# A fitted model's guesses for possibly hypothetical materials

We ran ML-HSE06 on a (112)-oriented CuAsSe<sub>2</sub> surface (Pnma) (from the bulk band edges) and found that its ionization potential (IP) is 5.35 eV.
We ran ML-HSE06 on the (10-11) surface of Sr3CaIrO6 (R-3c) (from the bulk band edges) and found that its ionization potential (IP) is 3.38 eV.
When a (21-30)-oriented AgI surface (P6<sub>3</sub>mc) (from the bulk band edges) is calculated with ML-r²SCAN+rVV10, the ionization potential (IP) is 5.98 eV.
We ran ML-r²SCAN on a (001)-oriented GdLu<sub>2</sub>H<sub>3</sub>O<sub>3</sub> surface (I-4m2) (from the bulk band edges) and found that its ionization potential (IP) is 5.72 eV.
We ran ML-HSE06 on the (001) surface of Li2VF5·H2O (P-1) (from the bulk band edges) and found that its ionization potential (IP) is 6.29 eV.
When a (010)-oriented Hg<sub>2</sub>ZnSeS<sub>2</sub> surface (Cmc2<sub>1</sub>) (from the bulk band edges) is calculated with ML-r²SCAN, the ionization potential (IP) is 5.79 eV.
When a (201)-oriented YbSiF<sub>7</sub> surface (P2<sub>1</sub>) (from the bulk band edges) is calculated with ML-r²SCAN, the ionization potential (IP) is 9.23 eV.
When a (01-11)-oriented BaV<sub>2</sub>SiO<sub>8</sub> surface (P-3) (from the bulk band edges) is calculated with ML-r²SCAN, the ionization potential (IP) is 8.18 eV.
We ran ML-HSE06 on a (001)-oriented Cs<sub>2</sub>AuBr<sub>3</sub> surface (Pnma) (from the bulk band edges) and found that its ionization potential (IP) is 5.45 eV.
When a (10-110)-oriented TlSmTe<sub>2</sub> surface (R-3m) (from the bulk band edges) is calculated with ML-HSE06 (remark: 4f levels left out), the ionization potential (IP) is 4.26 eV.
When the (40-1) surface of Li2Nb4O11 (C2/m) (from the bulk band edges) is calculated with ML-r²SCAN, the ionization potential (IP) is 7.68 eV.
We ran ML-HSE06 on a (0001)-oriented RbK₂EuV₂O₈ surface (P3̄m1) (from the bulk band edges) and found that its ionization potential (IP) is 6.59 eV.
When a (10-1)-oriented CaNi<sub>2</sub>(PO<sub>4</sub>)<sub>2</sub> surface (P1) (from the bulk band edges) is calculated with ML-HSE06, the ionization potential (IP) is 7.80 eV.
We ran ML-r²SCAN on a (1-10)-oriented Ba<sub>2</sub>SrSi<sub>3</sub>O<sub>9</sub> surface (P1) (from the bulk band edges) and found that its ionization potential (IP) is 5.98 eV.
When a (011)-oriented NaMoH<sub>2</sub>F<sub>8</sub> surface (Cccm) (from the bulk band edges) is calculated with ML-HSE06, the ionization potential (IP) is 8.83 eV.
When a (100)-oriented Cs<sub>5</sub>Sb<sub>8</sub> surface (P2<sub>1</sub>/c) (from the bulk band edges) is calculated with ML-HSE06, the ionization potential (IP) is 3.12 eV.
When a (100)-oriented CaGe(AsO<sub>4</sub>)<sub>2</sub> surface (C2/m) (from the bulk band edges) is calculated with ML-r²SCAN, the ionization potential (IP) is 9.30 eV.
We ran ML-r²SCAN+U on the (001) surface of Rb3Ba2PaO6 (C2/m) (from the bulk band edges) and found that its ionization potential (IP) is 1.93 eV.
We ran ML-HSE06 on a (20-1)-oriented BiTeSe surface (C2/m) (from the bulk band edges) and found that its ionization potential (IP) is 5.10 eV.
We ran ML-HSE06 on a (001)-oriented GeS surface (Pnma) (from the bulk band edges) and found that its ionization potential (IP) is 5.24 eV.
We ran ML-HSE06 on a (001)-oriented Ag<sub>2</sub>CdSiSe<sub>4</sub> surface (I-42m) (from the bulk band edges) and found that its ionization potential (IP) is 5.43 eV.
When a (110)-oriented AgHg<sub>2</sub>AlTe<sub>4</sub> surface (I-42m) (from the bulk band edges) is calculated with ML-r²SCAN+rVV10, the ionization potential (IP) is 5.29 eV.
We ran ML-HSE06 on a (001)-oriented Ba<sub>6</sub>Ra<sub>2</sub>Sb<sub>4</sub>O<sub>17</sub> surface (Cm) (from the bulk band edges) and found that its ionization potential (IP) is 3.80 eV.
When a (21-31)-oriented ordered CdS<sub>0.25</sub>Se<sub>0.75</sub> surface (R3m) (from the bulk band edges) is calculated with ML-r²SCAN+rVV10, the ionization potential (IP) is 6.01 eV.